an ML model of a dielectric-dependent hybrid with spin–orbit coupling gives the Ag0.5K0.5TaO3/BiGaO3 heterojunction, (001) orientation, at the in-plane lattice constant of Y0.5Bi0.5Ga0.25Lu0.75O3 (remark: this method failed a lab check) an Ev(K0.5Ag0.5TaO3) - Ev(BiGaO3) of -0.58 eV.
ML-r2SCAN predicts that RhPd4Ni [Cmmm] has a compression modulus of 192 GPa.